Surrogate-model predictions

ZrO2(001) (baddeleyite type)/CuAu(101) interface by estimated r2SCAN+rVV10 (remark: this method failed a lab check: a work of adhesion's change between two substrates) -> work of separation 1.05 J/m²
GaSb(110)/cubic C(111) interface by estimated r2SCAN+rVV10 -> work of separation 2.86 J/m²
Sn(110)/NiSi2(111) interface by estimated r2SCAN+rVV10 -> work of separation 1.49 J/m²
CuAl(10-1)/Al2Ge2O7(100) interface by estimated r2SCAN+rVV10 (remark: this method failed a lab check: work of separation) -> work of separation 1.87 J/m²
P63/mmc Nb2GaC(0001) on Fd-3m NdMg2(111) by estimated r2SCAN+rVV10 -> work of separation 3.11 J/m²
Mo5Si3(100)/BaTe(100) interface by estimated r2SCAN+rVV10 (remark: this method failed a lab check: work of separation) -> work of separation 1.49 J/m²
TbMg(111)/VRh3(110) interface by estimated r2SCAN+rVV10 -> work of separation 4.06 J/m²
Fd-3m Lu2Sn2O7(110) on C2/m SrBi2O4(100) by estimated r2SCAN+rVV10 -> work of separation 0.68 J/m²
K(100)/Zr2Si(101) interface by estimated r2SCAN+rVV10 -> work of separation 0.79 J/m²
OsP2(101)/Pb2ZrTiO6(110) [perovskite (100)] interface by estimated r2SCAN+rVV10 -> work of separation 1.45 J/m²
Co2Si(001)/Si2N2O(010) interface by estimated r2SCAN+rVV10 (remark: this method failed a lab check: work of separation) -> work of separation 2.08 J/m²
RuGa2(001)/Ge2Sb2Te5(0001) interface by estimated r2SCAN+rVV10 -> work of separation 1.14 J/m²